Calculated results with some random noise added

Within approximate HSE06, a Co_i interstitial in silicon is found to have a location of ε(+1/0) above the valence band edge of 1.38 eV. La on the Hf sublattice directly beside the Nb-on-Hf substitution in monoclinic HfO2 [P21/c] was studied in approximate HSE06, where its complex binding energy, La_Hf(-1) + Nb_Hf(-1) → La_Hf–Nb_Hf(-2) equals 0.07 eV. The -3 state of In on Al moving with a neighbouring V_Al in Al2O3 (corundum) was studied in approximate HSE06, where its migration enthalpy (in all three dimensions) equals 2.59 eV. Within approximate HSE06, the nearest-neighbour pair of C occupying one P site and the P-on-In substitution in zinc-blende InP [F-43m] is found to have a binding energy for all-neutral constituents of 1.69 eV. The nearest-neighbour configuration of B substituting for Ge and O at an interstitial site in germanium was studied in approximate HSE06, where its complex binding energy with E_F at the valence band's top equals 1.07 eV. Within approximate HSE06, a complex of nitrogen at an oxygen site and tantalum at a hafnium site in HfZrO4 [Pc] (an ordered alloy) is found to have a transition level above valence band (+4/+3) of 1.27 eV. C on the N site next to P replacing a N atom in wurtzite GaN was studied in approximate HSE06, where its binding energy (positive if they attract) (C_N(0) + P_N(0) → C_N–P_N(0)) equals 0.47 eV. Within approximate HSE06, a single Ti atom replacing In as a nearest neighbour of one N atom in place of a host O atom in bixbyite In2O3 [Ia-3] is found to have a +2/0 level below the conduction band minimum of 0.33 eV. C on O's site next to Mg on Ga's site in beta-Ga2O3 [C2/m] was studied in approximate HSE06 (remark: the host may rearrange around C_O–Mg_Ga(+3)), where its pair binding energy (C_O(+4) + Mg_Ga(-1) → C_O–Mg_Ga(+3)) equals 0.9 eV. Within approximate HSE06, a nearest-neighbor pair of a Mo_W substitution and chlorine at a sulfur site in 2H-WS2 [P63/mmc] is found to have a binding energy (Fermi level at the conduction band's bottom) of 0.65 eV. Within approximate HSE06, the As-on-Ga substitution in the first coordination shell of In on the Ga sublattice in ZB GaAs is found to have a ε(+1/0) − E_V of 0.87 eV. An empty N lattice site paired with the B vacancy at nearest-neighbour distance in c-BN was studied in approximate HSE06, where its transition level below conduction band (0/-1) equals 4.26 eV.